Task: estimate the ML-HSE06 result for a Mg antisite on the S site (Mg(S)) in orthorhombic MgTa2S4 [No. 58] (remark: further charges may be stable).
Answer: (+1/0) thermodynamic transition level above the valence band edge 0.58 eV

Q: What does ML-r2SCAN+rVV10 give for GaSe monolayer supported on Rh(111)?
A: The unrelaxed work of adhesion is 1.15 J/m².

Q: What does ML-r2SCAN give for hexagonal ZnAl3ZrN5 [No. 186]?
A: The ε(0) is 14.8.

Task: estimate the ML-r2SCAN result for the a-SiO2/a-HfO2 heterostructure with a ternary oxide interlayer of 75 cation% Sn and 25 cation% Ta (remark: a learned potential made the glass; this method failed a lab check; the HfO2 is largely crystalline).
Answer: threshold voltage shift -0.092 V

Task: estimate the ML-r2SCAN and r2SCAN+rVV10 result for hexagonal Cd3ZnCr8S16 [No. 186].
Answer: ion-clamped dielectric constant 8.3

Q: What does ML-r2SCAN give for Pt with Co in solid solution (700 K)?
A: The free energy of grain boundary segregation is 0.05 eV.

Task: estimate the ML-r2SCAN+rVV10 result for the monoclinic Sr3Sc2As4 (1 0 -1) surface [No. 15].
Answer: E_vac − E_VBM 3.96 eV

Task: estimate the ML-r2SCAN with HSE06 band edges result for Te on As's site in CuGa2AsSe2 [I-4m2] (remark: further charges may be stable).
Answer: (0/-1) thermodynamic transition level above the valence band edge 1.17 eV

Task: estimate the ML-r2SCAN+rVV10 result for tetragonal HoOCl [No. 130].
Answer: ΔHf -3.54 eV/atom

Task: estimate the ML-r2SCAN result for SnSi3 on amorphous SiO2 (remark: a learned potential made the glass; this method failed a lab check).
Answer: WF_eff 4.10 eV

Q: What does ML-r2SCAN give for orthorhombic Mn2CoAu [No. 47]?
A: The ωp is 3.62 eV.

Task: estimate the ML-r2SCAN result for the tetragonal Nb4FeAs (0 0 1) surface [No. 97].
Answer: specific surface energy 2.24 J/m²